Approximate values: calculated results with some random noise added.

Checked the approximate r2SCAN+rVV10 with HSE06 band edges Ev(BiTeI) - Ev(PtSe2) for a vertical PtSe2/BiTeI heterostructure of monolayers (remark: this method failed a lab check: barrier for holes) and got about -0.98 eV.
Approximate r2SCAN+rVV10 with HSE06 band edges puts the Ev(phosphorene) - Ev(WSTe) for a vertical WSTe/phosphorene heterostructure of monolayers (remark: this method failed a lab check: barrier for holes) at -0.50 eV.
Question: For a vertical LaOI/BiOCl heterostructure of monolayers (remark: this method failed a lab check: barrier for holes), what is the Ev(BiOCl) - Ev(LaOI) in approximate r2SCAN+rVV10 with HSE06 band edges? Answer: -0.88 eV.
In the case of a vertical LaOBr/CdI2 heterostructure of monolayers (remark: this method failed a lab check: barrier for holes), the Ev(CdI2) - Ev(LaOBr) from approximate r2SCAN+rVV10 with HSE06 band edges is 1.39 eV.
The Ev(ZrSSe) - Ev(Mo0.75W0.25S2) for a vertical MoxW1−xS2 (x = 0.75)/ZrSSe heterostructure of monolayers (remark: this method failed a lab check: barrier for holes), according to approximate r2SCAN+rVV10 with HSE06 band edges, is 0.0 eV.
Applied to a vertical MoxW1−xS2 (x = 0.5)/MoS2 heterostructure of monolayers (remark: this method failed a lab check: barrier for holes), approximate r2SCAN+rVV10 with HSE06 band edges gives the Ev(MoS2) - Ev(Mo0.5W0.5S2) as about 0.16 eV.
Approximate r2SCAN+rVV10 with HSE06 band edges | a vertical BiOCl/HfNCl heterostructure of monolayers (remark: this method failed a lab check: barrier for holes) | Ev(HfNCl) - Ev(BiOCl) | about 0.7 eV
Applied to a vertical MgPSe3/WSe2 heterostructure of monolayers (remark: this method failed a lab check: barrier for holes), approximate r2SCAN+rVV10 with HSE06 band edges gives the Ev(WSe2) - Ev(MgPSe3) as 1.30 eV.
Modelling a vertical MoSeS/In2Se3-oct heterostructure of monolayers (remark: this method failed a lab check: barrier for holes) with approximate r2SCAN+rVV10 with HSE06 band edges, one finds that the Ev(In2Se3-oct) - Ev(MoSeS) is about -0.4 eV.
